Estimates, from a fitted model

The ML-estimated fundamental gap exhibited by In0.2Sc0.8CoCa0.03O2 is 2.24 eV.